Surrogate-model predictions

P3_121 BiPO4(10-10) with a P4_2/nmc ZrO2(101) overlayer | estimated r2SCAN+rVV10 | W_sep: 1.32 J m⁻²
Pnma MgB4(101) with a Fm-3m PbSe(110) overlayer | estimated r2SCAN+rVV10 | W_sep: 1.39 J m⁻²
Fm-3m Rh(100) with a Pm-3m TbZn(111) overlayer | estimated r2SCAN+rVV10 | W_sep: 4.5 J m⁻²
P-62m TaN(10-11) on Im-3m Nb(110) | estimated r2SCAN+rVV10 | W_sep: 4.15 J m⁻²
Fd-3m YRh2(111) with a Fd-3m YPt2(111) overlayer | estimated r2SCAN+rVV10 | W_sep: 4.4 J m⁻²
R-3m PtCoO2(0001) with a Fd-3m LaRu2(111) overlayer | estimated r2SCAN+rVV10 | W_sep: 4.49 J m⁻²
Al3Sc(111) on Ca-ended CaTiO3(010) (orthorhombic perovskite structure) | estimated r2SCAN+rVV10 (remark: this method failed a lab check: a work of adhesion's change between two substrates) | W_sep: 1.12 J m⁻²
Pnma Co2Si(100) with a P-62m Pt2Ge(10-10) overlayer | estimated r2SCAN+rVV10 | W_sep: 4.44 J m⁻²
R-3m PdCoO2(0001) on I-42d CdSnP2(110) | estimated r2SCAN+rVV10 (remark: this method failed a lab check: work of separation) | W_sep: 3.27 J m⁻²
Pnma Sr3SiO(100) with a Pm-3n W(110) overlayer | estimated r2SCAN+rVV10 (remark: this method failed a lab check: work of separation) | W_sep: 2.34 J m⁻²
Pnma BaSi2O5(100) with a F-43m AlP(111)A overlayer | estimated r2SCAN+rVV10 | W_sep: 0.64 J m⁻²
Cmc2_1 Si2N2O(110) with a P6_3/mmc Lu(10-10) overlayer | estimated r2SCAN+rVV10 (remark: this method failed a lab check: work of separation) | W_sep: 2.91 J m⁻²
Pnma Ca3SiO(001) with a Pm-3m NbIr3(110) overlayer | estimated r2SCAN+rVV10 (remark: this method failed a lab check: work of separation) | W_sep: 2.74 J m⁻²
Pm-3m CsCl(110) with a Cmcm ScGe2(021) overlayer | estimated r2SCAN+rVV10 (remark: this method failed a lab check: work of separation) | W_sep: 0.37 J m⁻²
Fdd2 Sr3As4(010) with a Pna2_1 ZnCl2(100) overlayer | estimated r2SCAN+rVV10 | W_sep: 1.06 J m⁻²
C2/m CoGe(100) on I4/mmm Pt2Si(101) | estimated r2SCAN+rVV10 | W_sep: 2.67 J m⁻²